Values estimated by a neural network for materials that may not exist (not calculations)

With ML-r2SCAN+rVV10, we obtain for a-Zr₁₆Te₄₃Se₄₁ (remark: a learned potential made the glass) an E-modulus of 22.2 GPa.